ML-r2SCAN with HSE06 band edges predicts that Cr on the Sc site (Cr(Sc)) in In1 S6 Sc3 in No. 146 (remark: further charges may be stable) has an E(+/0) - E_VBM of 0.24 eV.
ML-DD-RSH-CAM gives a Cs interstitial (Cs(i)) in Cl6 Cs2 Pt1 in No. 225 (remark: further charges may be stable) an E(+/0) - E_VBM of 3.64 eV.
ML-r2SCAN+rVV10 with HSE06 band edges predicts that a Se interstitial (Se(i)) in Na3 Se4 V1 in No. 14 (remark: further charges may be stable) has an E(+/0) - E_VBM of 0.31 eV.
ML-HSE06 hybrid DFT gives O on N's site in GaWN3 in C2/c (remark: further charges may be stable) an E(+/0) - E_VBM of 2.50 eV.
ML-HSE06 hybrid DFT predicts that a Se interstitial (Se(i)) in Ag2 Se1 Sr1 Te1 in No. 156 (remark: further charges may be stable) has an E(+/0) - E_VBM of 0.06 eV.
ML-HSE06 hybrid DFT gives a S vacancy (V(S)) in In1 S5 Sr2 Y1 in No. 36 (remark: further charges may be stable) an E(+/0) - E_VBM of 1.88 eV.
ML-r2SCAN+rVV10 with HSE06 band edges predicts that As on the S site (As(S)) in Mo1 S1 Se1 in No. 164 (remark: further charges may be stable) has an E(+/0) - E_VBM of 0.01 eV.
ML-r2SCAN with HSE06 band edges predicts that F on the O site (F(O)) in Ca2 Li4 O11 Sc4 in No. 4 (remark: further charges may be stable) has an E(+/0) - E_VBM of 3.12 eV.
ML-r2SCAN with HSE06 band edges predicts that Si on the Ga site (Si(Ga)) in Ag2 Ga2 S1 Se3 in No. 5 (remark: further charges may be stable) has an E(+/0) - E_VBM of 1.65 eV.
ML-HSE06 hybrid DFT predicts that Si vacancy in CaSiTeO6 in P6322 (remark: further charges may be stable) has an E(+/0) - E_VBM of 1.67 eV.
ML-r2SCAN with HSE06 band edges predicts that P vacancy in K4Ba3InSnP5 in P1 (remark: further charges may be stable) has an E(+/0) - E_VBM of 1.09 eV.
ML-r2SCAN with HSE06 band edges gives P on the S site (P(S)) in Ca5 S4 Se1 in No. 18 (remark: further charges may be stable) an E(+/0) - E_VBM of 0.57 eV.
ML-DD-RSH-CAM gives W on Ta's site in Na2Ta4O11 in R-3c (remark: further charges may be stable) an E(+/0) - E_VBM of 4.32 eV.
ML-DD-RSH-CAM predicts that Cl on O's site in Dy2O3 in Ia-3 (remark: further charges may be stable; 4f levels left out) has an E(+/0) - E_VBM of 5.96 eV.
ML-DD-RSH-CAM predicts that an O vacancy (V(O)) in Be2 O12 Si5 in No. 5 (remark: further charges may be stable) has an E(+/0) - E_VBM of 4.77 eV.
ML-r2SCAN with HSE06 band edges gives a Ba interstitial (Ba(i)) in Ba1 F6 Hf1 in No. 67 (remark: further charges may be stable) an E(+/0) - E_VBM of 8.03 eV.
ML-HSE06 hybrid DFT predicts that Al on the Ga site (Al(Ga)) in Ga2 O7 Si2 in No. 14 (remark: further charges may be stable) has an E(+/0) - E_VBM of 0.79 eV.
ML-HSE06 hybrid DFT predicts that a P antisite on the S site (P(S)) in α-P4S5 (remark: further charges may be stable) has an E(+/0) - E_VBM of 0.82 eV.
ML-r2SCAN with HSE06 band edges predicts that a Hg antisite on the Ti site (Hg(Ti)) in As2 Hg1 O8 Ti1 in No. 12 (remark: further charges may be stable) has an E(+/0) - E_VBM of 1.10 eV.
ML-r2SCAN+rVV10 with HSE06 band edges gives interstitial S in K12BaY13SbS25 in P1 (remark: further charges may be stable) an E(+/0) - E_VBM of 0.18 eV.
ML-HSE06 hybrid DFT predicts that an Y antisite on the Ga site (Y(Ga)) in Ga1 N3 Y2 in No. 15 (remark: further charges may be stable) has an E(+/0) - E_VBM of 0.30 eV.
ML-HSE06 hybrid DFT predicts that Sc vacancy in Sc4AlN5 in Pmn21 (remark: further charges may be stable) has an E(+/0) - E_VBM of 0.45 eV.
ML-r2SCAN with HSE06 band edges predicts that a Ru antisite on the Ca site (Ru(Ca)) in Ca2 O8 Ru3 in No. 12 (remark: further charges may be stable) has an E(+/0) - E_VBM of 1.12 eV.
ML-r2SCAN+rVV10 with HSE06 band edges gives F on the S site (F(S)) in K2 Ni3 S4 in No. 194 (remark: further charges may be stable) an E(+/0) - E_VBM of 0.84 eV.
ML-DD-RSH-CAM predicts that interstitial H in LaNb7O12 in P21/c (remark: further charges may be stable) has an E(+/0) - E_VBM of 1.17 eV.
ML-HSE06 hybrid DFT gives Br on the Se site (Br(Se)) in Se2 Sr1 Te1 in No. 6 (remark: further charges may be stable) an E(+/0) - E_VBM of 0.95 eV.
ML-HSE06 hybrid DFT predicts that Cl on the O site (Cl(O)) in Cr1 Dy1 O3 in No. 62 (remark: further charges may be stable; 4f levels left out) has an E(+/0) - E_VBM of 3.68 eV.
ML-HSE06 hybrid DFT predicts that Al on the Zn site (Al(Zn)) in Mg2 P2 Zn1 in No. 156 (remark: further charges may be stable) has an E(+/0) - E_VBM of 1.65 eV.
ML-r2SCAN+rVV10 with HSE06 band edges predicts that Br on the Se site (Br(Se)) in B2 Ba1 Se4 in No. 66 (remark: further charges may be stable) has an E(+/0) - E_VBM of 2.09 eV.
ML-HSE06 hybrid DFT gives Al on the Zn site (Al(Zn)) in S1 Se7 Zn8 in No. 216 (remark: further charges may be stable) an E(+/0) - E_VBM of 2.45 eV.
ML-r2SCAN with HSE06 band edges gives F on the S site (F(S)) in Cu1 Pt2 S4 in No. 10 (remark: further charges may be stable) an E(+/0) - E_VBM of 0.80 eV.
ML-HSE06 hybrid DFT gives Cl on the O site (Cl(O)) in orthorhombic antiperovskite Sr3SiO (remark: further charges may be stable) an E(+/0) - E_VBM of 0.64 eV.